Values estimated by a neural network.

the W₂Si₃As₃SeS₃(101̄1) surface in R3 was studied in ML-r²SCAN, where its ionization potential equals 5.2 eV. the Y₅Mg₂O₉(100) surface in C2/m was studied in ML-r²SCAN, where its ionization potential equals 3.3 eV. the Y₂Sr₆O₉(0001) surface in P3̄m1 was studied in ML-r2SCAN+rVV10, where its ionization potential equals 4.8 eV. the RbSbS₃(111) surface in Pbcm was studied in ML-r2SCAN+rVV10, where its ionization potential equals 5.0 eV. Within ML-r²SCAN, the CaBiSrSbS₆(001) surface in Pc is found to have an ionization potential of 5.7 eV. Within ML-r²SCAN, the PdCaO₃(121) surface in Pnma is found to have an ionization potential of 6.1 eV. the CuH₂Se₂O₈(011) surface in P2₁/c was studied in ML-GGA-PBEsol, where its ionization potential equals 8.2 eV. The (11-2) surface of HfV4O6 in C2/m was studied in ML-r2SCAN+U, where its ionization potential equals 2.6 eV. Within ML-r2SCAN+rVV10, the PS(001) surface in C2/m is found to have an ionization potential of 5.6 eV. Within ML-r²SCAN, the Zn₂₆GeS₂₇(100) surface in F4̄3m is found to have an ionization potential of 5.2 eV. Within ML-r²SCAN, the Ca₂OsMoO₁₂AsP(100) surface in I4₁md is found to have an ionization potential of 6.3 eV. the CO₄SeF₂(110) surface in P4̄2₁m was studied in ML-r2SCAN+rVV10, where its ionization potential equals 8.8 eV. Within ML-r²SCAN, the (01-12) surface of AlAsO4 in P3121 is found to have an ionization potential of 8.1 eV. the Al₂Tl₂Se₃(0001) surface in P6̄2m was studied in ML-r2SCAN+rVV10, where its ionization potential equals 3.8 eV. Within ML-r²SCAN, the Al₂Na₂As₂O₉(101̄2) surface in P3̄c1 is found to have an ionization potential of 6.6 eV. the MgCaSbF(101) surface in P4/nmm was studied in ML-r²SCAN, where its ionization potential equals 3.7 eV. Within ML-r2SCAN+U+rVV10, the MoB₂O₆(110) surface in Pbcm is found to have an ionization potential of 8.3 eV. Within ML-r2SCAN+U+rVV10, the (02-21) surface of BaCa3Se3SO16 in P-3 is found to have an ionization potential of 7.3 eV. The (001) surface of KNa2CuO2 in I4mm was studied in ML-r²SCAN, where its ionization potential equals 2.2 eV. Within ML-r²SCAN, the CdCa₃As₂O₉(011̄2) surface in P3̄m1 is found to have an ionization potential of 6.1 eV. Within ML-r2SCAN+U+rVV10, the NpNiPb₂O₈(101) surface in Cmmm is found to have an ionization potential of 6.7 eV. the Ti₄Sr₃Ba₃O₁₄(100) surface in P4̄ was studied in ML-r²SCAN, where its ionization potential equals 5.0 eV. the ScFeO₃(0001) surface in R3̄ was studied in ML-r²SCAN, where its ionization potential equals 5.0 eV. Within ML-r²SCAN, the (101) surface of Na5Al3F14 in P4/mnc is found to have an ionization potential of 8.2 eV.